# Estimates from a network trained on simulations for real and hypothetical materials (not first-principles results)

ML-r2SCAN with HSE06's shift predicts that amorphous 57.5Ta2O5·36.2HfO2·6.3BaO (remark: a learned potential made the glass; this method failed a lab check) has an estimated Tauc gap of 4.7 eV.